ML estimates (not calculations).

According to ML-r2SCAN meta-GGA, a Ti4MgGd(110) slab (space group F-43m, #216) has an E_vac − E_F of 3.53 eV.

According to ML-r2SCAN+rVV10 with HSE06 band edges, ML bismuth telluride contacted by tungsten(111) (remark: this method failed a lab check) has a Φ_Bn of -0.69 eV.

At the ML-r2SCAN meta-GGA level, a MoVNb5Rb2O19(100) slab (space group P-1, #2) (from the bulk band edges) shows a valence band maximum below the vacuum level of 6.65 eV.

At the ML-r2SCAN+rVV10 level, amorphous Al57N31Hf12 oxide (remark: a learned potential made the glass) shows an E_form of -2.77 eV atom⁻¹.

According to ML-r2SCAN meta-GGA, the (Te_Pb + Pb_Te) defect complex in RuPbTeO6 (space group P312, #149) (charge: 0) has a swap energy ΔE_swap for two nearby atoms of 3.12 eV.

According to ML-r2SCAN+U+rVV10, TcTi2O6 (space group C2, #5) has an E_f of -2.76 eV atom⁻¹.

At the ML-r2SCAN+rVV10 with HSE06 band edges level, Fm-3m LiI(100) on P63/mmc WSe2(0001) shows a valence-band offset (LiI minus WSe2) of -1.10 eV.

According to ML-r2SCAN+rVV10, a MgSmKSe3(010) slab (space group Cmcm, #63) (remark: 4f levels left out) has a valence band maximum below the vacuum level of 4.11 eV.

At the ML-r2SCAN meta-GGA level, Fe55Co19B26 metallic glass (at.%) (remark: a learned potential made the glass; the modulus is about 15% above a fully relaxed glass's) shows a Young's modulus of 192 GPa.

At the ML-r2SCAN+rVV10 with HSE06 band edges level, cubic rubidium iodide (100) with a hexagonal hafnium(10-10) overlayer (remark: this method failed a lab check) shows a Φ_Bn of 0.86 eV.

According to ML-r2SCAN meta-GGA, a V3Bi2Na3O12(110) slab (space group C2/c, #15) has an E_surf of 0.49 J/m^2.

According to ML-r2SCAN+rVV10, Pt9Ni9Ga6In23Rb5 (space group P3m1, #156) has an estimated band gap E_g of 0.00 eV.